Surrogate-model predictions

Crystal, Functional, Remark, Work of separation [J/m²]
P6_3/mcm Hf5Ge3(10-10)/Pnma yttrium fluoride (010), ML-predicted r²SCAN+rVV10, this method failed a lab check: work of separation, 1.23
R-3m Bi2GeTe4(0001)/Fm-3m argon(111), ML-predicted r²SCAN+rVV10, -, 0.16